formula  space group  theory  splitting of the top two valence bands [eV]
RbLiThSe3  Cmcm  ML-r2SCAN+rVV10  0.002
Zn2CaWN4 (zinc calcium tungsten nitride)  Pmn21, no. 31  ML-r2SCAN meta-GGA  0.037
C8H6BrNO  P21/c  ML-r2SCAN+rVV10  0.001
Er2Mo3O12 (erbium molybdenum oxide)  C2/c, no. 15  ML-r2SCAN meta-GGA  0.000